These calculated values have been blurred a little, so none is exact

With approximate HSE06, we obtain for a substitutional O impurity at the N site complexed with a missing N atom in zinc-blende boron nitride (remark: O_N–v_N can rearrange into a lower defect; v_N can rearrange into a lower defect) a pairing energy (neutral defects, positive if bound) of 2.84 eV.
With approximate HSE06, we obtain for a substitutional Be impurity at the Ga site complexed with a substitutional Zn impurity at the Ga site in β-gallium oxide (remark: the host may rearrange around Be_Ga–Zn_Ga(+1)) a pairing energy ((Be_Ga-Zn_Ga)^{•} formed from Be_Ga^{×} + Zn_Ga^{•}, positive if bound) of 0.72 eV.